Output of a DFT surrogate for real and hypothetical materials

## Tl₃Fe₂Cl₈ (P1̄)
ML-r2SCAN+U+rVV10 results
V/N: 28.2 Å³/atom

## ScNb2B6 (Pbam)
ML-r2SCAN results
tensile modulus: 531 GPa

## Ba2In18Fe3Cu (P6/mmm)
ML-r2SCAN results
predicted band gap including spin-orbit coupling: 0.00 eV

## Sr4In6O13 (P-43m), at 300 K
ML-r2SCAN results
median heat-carrier lifetime: 15.8 ps

## GaSiS (R3̄m)
ML-HSE06 results
refractive index n: 2.66

## Mn₃Pt₂Au₃ (Pnnm)
ML-r2SCAN results
width of the hyperbolic frequency range: 0.000 eV

## Sc2ZrAs2 (P4/mbm)
ML-r2SCAN results
F_vib(100 K): 29.7 meV per atom

## TaCoRhCu (I-4m2)
ML-r2SCAN results
reflectivity at 633 nm: 52.6 %